| crystal | space group | method | r2SCAN band gap without spin-orbit coupling [eV] |
|---|---|---|---|
| CaPaSnBr15 | R-3 | ML-r²SCAN | 1.71 |